Estimates, from a fitted model

For each compound: ML-estimated C_12 [GPa]; ML-estimated enthalpy of formation [eV/atom]; ML-estimated thermal conductivity [W/(cm K)]; ML-estimated Debye temperature θ_D [kelvins]; ML-estimated Young's modulus [GPa]
AgDyS2 46.7, -1.52, 0.0102, 224, 63
CrIrNi (Fm-3m, No. 225) 184, -0.10, 0.311, 416, 319
LiNaO4Se (P63, No. 173) 27.9, -1.62, 0.0194, 375, 52
Pd3Te 121, -0.31, 0.099, 186, 71
La0.4Ta0.6C0.94 113, -0.67, 0.189, 414, 276
CsBi 10.7, -0.49, 0.0069, 98.6, 16.6
La0.49Y0.51 (R-3m) 24.9, -0.05, 0.116, 177, 46.1
BrCo 23.8, -0.48, 0.0302, 168, 31.4